Estimates, from a fitted model

# ML-estimated band gap [eV]; ML-estimated Debye temperature θ_D [kelvin]; ML-estimated energy of formation [eV/atom]; ML-estimated volume per atom [Å^3]
GeO: 2.0 380 -1.41 15.0
H$_{4}$K$_{2}$O$_{2}$Se$_{2}$Sr (Cccm, no. 66): 3.7 228 -1.38 18.3
BaScCu$_{0.8}$Ag$_{0.2}$S$_{3}$ (Cmcm, no. 63): 2.1 304 -1.86 21
Sr0.1Sn0.9S: 1.2 230 -0.65 25
ordered In$_{0.5}$Al$_{0.5}$Te$_{2}$Ag: 1.5 171 -0.37 31
Li$_{0.25}$Na$_{0.75}$Si$_{2}$N$_{3}$: 5.6 869 -1.25 10.5
NbCoNO2: 1.5 470 -1.67 10.9
KSn2N3: 1.7 394 -0.16 15.6
CuC$_{0.952}$S$_{0.952}$N$_{0.9}$Br$_{0.1}$: 3.8 249 0.14 17.3
KSc$_{0.02}$In$_{0.98}$Te$_{2}$O$_{6}$: 4.0 267 -1.53 16.1
K2Be5As4: 1.6 381 -0.42 18.6
NaZnPS$_{4}$: 3.4 258 -0.82 23
magnesium molybdenum sulfide MgMoS$_{4}$: 2.3 264 -0.84 23
NaLaIn0.24Ga3.76Se8: 2.5 212 -1.09 26
Sb1.6Sc0.4Te3: 0.39 178 -0.36 31
Cu$_{2}$CdGeS$_{1.91}$Se$_{2.09}$: 1.7 254 -0.46 21
AlNaGeSe$_{4}$ (I-4, no. 82): 2.6 193 -0.84 27
CeNi0.1Mn0.9O3 (Pnma): 1.3 429 -2.98 12.1
PdLaMgTaO6: 2.1 439 -2.85 12.1
SrK$_{2}$GeS$_{4}$: 3.8 243 -1.46 26
Ba$_{1.724}$H$_{2.447}$Br$_{0.8}$Cl$_{0.2}$: 3.2 227 -1.25 22
potassium palladium sulfide K$_{2}$PdS$_{2}$: 1.7 258 -1.07 24
samarium europium oxide Sm$_{1.88}$Eu$_{0.12}$O$_{3}$: 4.9 380 -3.77 15.7
CsSmSe2: 2.9 199 -1.99 33
BiSr$_{2}$PSe$_{5}$: 1.4 190 -1.12 28
Si$_{0.82}$Mg$_{0.18}$O$_{2}$: 7.9 657 -3.10 13.2
magnesium aluminum sulfide Mg$_{2}$Al$_{2}$S$_{5}$: 4.4 397 -1.54 19.3
FeK$_{2}$Si$_{3}$S$_{8}$: 2.5 266 -1.08 24
cesium gadolinium selenide CsGdSe$_{2}$: 3.1 195 -1.98 33
barium aluminum silver oxide Ba$_{2}$AlAgO$_{4}$: 3.1 306 -2.63 17.1
PtH$_{2}$O$_{3}$: 2.4 391 -0.80 8.5
LiScNiF6: 5.8 495 -3.33 11.4